Predictions of a model fitted to DFT for materials that may not exist (not simulated directly).

With ML-r2SCAN+rVV10 with HSE06 band edges, we obtain for the tetragonal CuInS₂(101)/tetragonal ZnGeP₂(110) heterojunction a valence offset (film less substrate) of -0.12 eV.

With ML-r2SCAN+rVV10 with HSE06 band edges, we obtain for the ferroelectric orthorhombic ZrO₂(210)/rhombohedral CaCN₂(011̄2) heterojunction a valence offset (film less substrate) of -1.44 eV.

With ML-r2SCAN+rVV10 with HSE06 band edges, we obtain for the cubic AgBr(111)/tetragonal PbTiO₃(100) heterojunction a valence offset (film less substrate) of 0.48 eV.

Calculations on the cubic Xe(110)/trigonal SrMg₂Bi₂(0001) heterojunction with ML-r2SCAN+rVV10 with HSE06 band edges yield a valence offset (film less substrate) of -4.81 eV.